Approximate values from a learned model for real and hypothetical materials (not calculations):

Formula & Symmetry & Case & Functional & Remark & Result \\
\hline
melt-quenched amorphous Zr-B-Co (20 at.% B and 17 at.% Co, balance Zr) & - & - & ML-r²SCAN & a learned potential made the glass & formation energy E_f -0.17 eV per atom \\
amorphous Si86Al8Mg6 oxide & - & - & ML-r²SCAN & a learned potential made the glass & static dielectric constant ε_0 4.25 \\
glassy La23Si17.3O40.6N19.1 & - & - & ML-HSE06 & a learned potential made the glass & estimated band gap (tail states included) 4.01 eV \\
I1 Nb5 Si2 & I4/mcm, tetragonal & - & ML-r²SCAN & - & free-carrier plasma frequency 3.44 eV \\
Cs2 F54 Mn21 V1 & Immm, orthorhombic & - & ML-r2SCAN+U & - & effective mass of a hole (m*_h) 13.4 m_e \\
At1 Cu1 Ni2 & Fm-3m, cubic & - & ML-r²SCAN & - & compression modulus 71 GPa \\
film of Pd(001) on B-terminated Ta2B(001) & - & - & ML-r2SCAN+rVV10 & this method failed a lab check & W_sep 4.90 J/m² \\
Bi1 F16 La3 Si1 & C2, monoclinic & - & ML-r²SCAN & - & low-frequency dielectric constant 11.2 \\
Rh(001) on WO3(001) (monoclinic tungsten trioxide structure) & - & - & ML-r2SCAN+rVV10 with HSE06 band edges & - & electron injection barrier 0.27 eV \\
HfO2 with a Pb3Ca overlayer & - & - & ML-r²SCAN & a learned potential made the glass; this method failed a lab check & effective metal work function 3.44 eV \\
I41/amd Sn(101) on P6/mmm ScB2(10-11) & - & - & ML-r2SCAN+rVV10 & this method failed a lab check & W_sep 1.87 J/m² \\
C7H10F6O4 & C2/c & (13-3) surface & ML-r2SCAN+rVV10 & - & valence band maximum below the vacuum level 7.20 eV \\